Rough figures, taken from calculations and perturbed at random

{"formula": "polar orthorhombic hafnium dioxide", "sg": "Pca21", "case": "substitutional carbon on the oxygen site neighboring substitutional titanium on the hafnium site", "xc": "approximate HSE06", "remark": "the host may rearrange around C_O–Ti_Hf(+4); the host may rearrange around C_O(+4)", "binding energy for C_{O}^4+ + Ti_{Hf}^0 → (C_{O}-Ti_{Hf})^4+ (> 0 is attractive) [eV]": 1.58}
{"formula": "monoclinic hafnium zirconate", "sg": "Pc", "case": "substitutional aluminum on the zirconium site neighboring interstitial hydrogen, an ordered alloy", "xc": "approximate HSE06", "binding energy for neutral defects (> 0 is attractive) [eV]": 4.75}
{"formula": "θ-Al2O3", "sg": "C2/m", "case": "Hf on Al's site next to Hf on Al's site", "xc": "approximate HSE06", "binding energy for EF = Ev + Eg/2 (> 0 is attractive) [eV]": -0.38}